Estimates for ideal, clean interfaces

Formula & Method & Remark & Work of separation [J/m²] \\
\hline
YMg(111) (Pm$\bar{3}$m) deposited on TmIn$_{3}$(110) (Pm$\bar{3}$m) & ML-estimated r2SCAN+rVV10 & - & 2.34 \\
Pt(111) (Fm$\bar{3}$m) deposited on FeNi$_{3}$(111) (Pm$\bar{3}$m) & ML-estimated r2SCAN+rVV10 & - & 4.56 \\
TiSi$_{2}$(001) (Cmcm) deposited on InSe(0001) (R3m) & ML-estimated r2SCAN+rVV10 & this method failed a lab check: work of separation & 0.42 \\
Cmcm ZrGe2(021) on I4/mmm TaNi2(110) & ML-estimated r2SCAN+rVV10 & - & 3.2 \\
ScPd$_{3}$(100) (Pm$\bar{3}$m) deposited on ZnGa$_{2}$Se$_{4}$(100) (I$\bar{4}$) & ML-estimated r2SCAN+rVV10 & this method failed a lab check: work of separation & 1.66 \\
FeRh(110) (Pm$\bar{3}$m) deposited on Sr$_{2}$Nb$_{5}$O$_{9}$(001) (P4/mmm) & ML-estimated r2SCAN+rVV10 & - & 2.06 \\
ZnO(10$\bar{1}$0) (P6$_{3}$mc) deposited on RbHgF$_{3}$(110) (Pm$\bar{3}$m) & ML-estimated r2SCAN+rVV10 & - & 1.14 \\
La$_{2}$O$_{2}$Te(102) (I4/mmm) deposited on CaCd$_{2}$P$_{2}$(0001) (P$\bar{3}$m1) & ML-estimated r2SCAN+rVV10 & - & 0.79 \\
HfRu(100) (Pm$\bar{3}$m) deposited on LuIr$_{2}$(111) (Fd$\bar{3}$m) & ML-estimated r2SCAN+rVV10 & - & 5.12 \\
In(110) (I4/mmm) deposited on CsHgF$_{3}$(100) (Pm$\bar{3}$m) & ML-estimated r2SCAN+rVV10 & this method failed a lab check: work of separation & 1.35 \\
HfN(100) (Fm$\bar{3}$m) deposited on AgYTe$_{2}$(001) (P$\bar{4}$2$_{1}$m) & ML-estimated r2SCAN+rVV10 & this method failed a lab check: work of separation & 0.85 \\
Cr$_{2}$AlC(0001) (P6$_{3}$/mmc) deposited on Mg(0001) (P6$_{3}$/mmc) & ML-estimated r2SCAN+rVV10 & - & 2.94 \\
Nb$_{3}$Au(100) (Pm$\bar{3}$n) deposited on InGaN$_{2}$(010) (Pmc2$_{1}$) [wurtzite (10-10)] & ML-estimated r2SCAN+rVV10 & this method failed a lab check: work of separation & 3.57 \\
Zr(0001) (P6$_{3}$/mmc) deposited on ScN(100) (Fm$\bar{3}$m) & ML-estimated r2SCAN+rVV10 & this method failed a lab check: work of separation & 2.29 \\
YSi$_{2}$(001) (I4$_{1}$/amd) deposited on TiIr$_{3}$(100) (Pm$\bar{3}$m) & ML-estimated r2SCAN+rVV10 & - & 6.5 \\
Er(10$\bar{1}$1) (P6$_{3}$/mmc) deposited on ZrC(100) (Fm$\bar{3}$m) & ML-estimated r2SCAN+rVV10 & - & 2.72 \\
YInO$_{3}$(10$\bar{1}$0) (P6$_{3}$cm) deposited on KGa$_{3}$(112) (I$\bar{4}$m2) & ML-estimated r2SCAN+rVV10 & - & 1 \\
Fm-3m TaN(100) on Pm-3m MgAu(111) & ML-estimated r2SCAN+rVV10 & - & 1.57 \\
Fe$_{2}$O$_{3}$(0001) (R$\bar{3}$c) deposited on Ba$_{2}$TiSi$_{2}$O$_{8}$(100) (P4bm) & ML-estimated r2SCAN+rVV10 & - & 1.31 \\
YGe$_{3}$(010) (Cmcm) deposited on ZrSiSe(001) (P4/nmm) & ML-estimated r2SCAN+rVV10 & - & 1.4 \\
VRh$_{3}$(110) (Pm$\bar{3}$m) deposited on Ir$_{2}$P(110) (Fm$\bar{3}$m) & ML-estimated r2SCAN+rVV10 & - & 4.92 \\
LuMg(110) (Pm$\bar{3}$m) deposited on Mg(10$\bar{1}$0) (P6$_{3}$/mmc) & ML-estimated r2SCAN+rVV10 & - & 1.8 \\
MgI$_{2}$(0001) (P$\bar{3}$m1) deposited on CrGeTe$_{3}$(0001) (R$\bar{3}$) & ML-estimated r2SCAN+rVV10 & - & 0.23 \\
La$_{10}$Si$_{8}$O$_{3}$(10$\bar{1}$0) (P6/mmm) deposited on NbB(001) (Cmcm) & ML-estimated r2SCAN+rVV10 & - & 2.97 \\